# Properties predicted by machine learning for materials that may not exist (not calculations)

ML-r2SCAN+D3 gives amorphous Ge19As25Te56 (remark: a learned potential made the glass) a predicted energy gap excluding band tails of 1.0 eV.
ML-r2SCAN predicts that non-crystalline Mg₀.₆₂Si₀.₃₈O₀.₆₉N₀.₄₆ (remark: a learned potential made the glass) has a predicted band gap including tail states of 2.9 eV.
ML-HSE06 gives amorphous La51Si39Y10 oxide (remark: a learned potential made the glass) a predicted band gap including tail states of 5.6 eV.
ML-HSE06 predicts that non-crystalline Ge₄₃Sb₆S₄₀Te₁₁ (remark: a learned potential made the glass) has a predicted energy gap excluding band tails of 1.8 eV.
ML-r2SCAN gives amorphous As47Al43Sc10 oxide (remark: a learned potential made the glass) a predicted band gap including tail states of 3.7 eV.
ML-HSE06 predicts that non-crystalline As₂₈Ge₂₂Sb₁₃Te₂₉Se₈ (remark: a learned potential made the glass) has a predicted energy gap excluding band tails of 1.4 eV.
ML-r2SCAN predicts that non-crystalline 66.7SiO₂–27.5SrO–5.8Y₂O₃ (mol%) (remark: a learned potential made the glass) has a predicted band gap including tail states of 4.5 eV.
ML-r2SCAN predicts that amorphous Ga50Al31Ta19 oxide (remark: a learned potential made the glass) has a predicted band gap including tail states of 3.7 eV.
ML-HSE06 predicts that non-crystalline 66.3SiO₂–31.6SrO–2Al₂O₃ (mol%) (remark: a learned potential made the glass) has a predicted band gap including tail states of 5.4 eV.
ML-HSE06 gives amorphous Si75Sc20I5 oxide (remark: a learned potential made the glass) a predicted band gap including tail states of 5.5 eV.
ML-r2SCAN predicts that amorphous Si83Li10La7 oxide (remark: a learned potential made the glass) has a predicted band gap including tail states of 4.5 eV.
ML-HSE06 gives non-crystalline Ge₃₀Te₅₃S₁₇ (remark: a learned potential made the glass) a predicted energy gap excluding band tails of 1.4 eV.
ML-r2SCAN predicts that non-crystalline 38.7Ta₂O₅–54SiO₂–7.3Al₂O₃ (mol%) (remark: a learned potential made the glass) has a predicted band gap including tail states of 3.8 eV.
ML-HSE06 predicts that amorphous Si92Sr8 oxynitride with 16% N (remark: a learned potential made the glass) has a predicted band gap including tail states of 4.7 eV.
ML-HSE06 predicts that non-crystalline Ge₁₉Si₉Se₇₂ (remark: a learned potential made the glass) has a predicted energy gap excluding band tails of 2.5 eV.
ML-HSE06 predicts that amorphous Al46Si27Y15Ti12 oxide (remark: a learned potential made the glass) has a predicted band gap including tail states of 4.7 eV.
ML-HSE06 predicts that amorphous La60Sb40 oxide (remark: a learned potential made the glass) has a predicted band gap including tail states of 4.4 eV.
ML-HSE06 gives non-crystalline 37Ga₂O₃–63SrO (mol%) (remark: a learned potential made the glass) a predicted band gap including tail states of 4.3 eV.
ML-HSE06 predicts that amorphous Si72Sr28 oxynitride with 10% N (remark: a learned potential made the glass) has a predicted band gap including tail states of 4.7 eV.
ML-r2SCAN predicts that non-crystalline Si₀.₇₈Ta₀.₁₆Sr₀.₀₆O₁.₀₃₁N₀.₆₅₉ (remark: a learned potential made the glass) has a predicted band gap including tail states of 2.4 eV.
ML-HSE06 gives non-crystalline As₁₅Ge₁₉Te₅₈S₈ (remark: a learned potential made the glass) a predicted energy gap excluding band tails of 1.4 eV.
ML-HSE06 gives non-crystalline Ge₂₁Si₈S₇₁ (remark: a learned potential made the glass) a predicted energy gap excluding band tails of 3.2 eV.
ML-r2SCAN gives amorphous Si94Sc6 oxynitride with 34% N (remark: a learned potential made the glass) a predicted band gap including tail states of 3.3 eV.
ML-HSE06 gives amorphous Al43Y30Si27 oxide (remark: a learned potential made the glass) a predicted band gap including tail states of 5.5 eV.